Estimates, from a fitted model

compound | ML-estimated formation enthalpy [eV/atom]
BaZrBr3F15, -2.1
GaIO, -1.5
Li0.59In1.41, -0.23
Rh2CuGa, -0.42
InNi5, -0.10
Al3Co5 (space group P63/mcm), -0.37
YbGe2, -0.61
Ce8Bi2Te15, -1.4